Estimated by a model fitted to DFT

We ran ML-estimated HSE06 hybrid DFT on the C-F pair (C_i–F_i) in monoclinic zirconium dioxide and found that its complex binding energy (C_i^{••} + F_i′ → (C_i–F_i)^{•}, energy released on pairing) is 1.21 eV.

When the Ba-vacancy pair (Ba_Hf–V_Hf) in polar orthorhombic hafnia [#29] is calculated with ML-predicted HSE06 hybrid DFT, the complex binding energy (Ba_Hf′′ + V_Hf^{×} → (Ba_Hf–V_Hf)′′, energy released on pairing) is 1.96 eV.

When the F-Cr pair (F_C–Cr_i) in 4H-silicon carbide is calculated with surrogate HSE06 hybrid DFT, the complex binding energy (F_C^{••} + Cr_i^{•} → (F_C–Cr_i)^{•••}, energy released on pairing) is 0.3 eV.

We ran estimated HSE06 hybrid DFT on interstitial Co next to interstitial vanadium (V, which isn't a vacancy) in beta-Ga2O3 [C2/m] and found that its complex binding energy (Co_i^{•} + vanadium_i^{×} → (Co_i–vanadium_i)^{•}, energy released on pairing) is 0.4 eV.

When the Al-vacancy pair (Al_In–V_In) in InGaZnO4 (IGZO) [#10] (ordered alloy structure) is calculated with ML-predicted HSE06 hybrid DFT, the complex binding energy (Al_In^{×} + V_In′′ → (Al_In–V_In)′′, energy released on pairing) is 0.35 eV.

When As on O's site next to interstitial Cu in HfZrO4 [Pc] (an ordered alloy) is calculated with surrogate HSE06 hybrid DFT, the complex binding energy (neutral defects, energy released on pairing) is 3.4 eV.

When interstitial Cr next to interstitial H in zinc-blende SiGe [F-43m] (an ordered alloy) is calculated with surrogate HSE06 hybrid DFT, the complex binding energy (neutral defects, energy released on pairing) is 1.75 eV.

We ran ML-predicted HSE06 hybrid DFT on Ge on Ga's site next to interstitial Li in wurtzite GaN [P63mc] and found that its complex binding energy (EF = Ev + Eg/2, energy released on pairing) is -0.48 eV.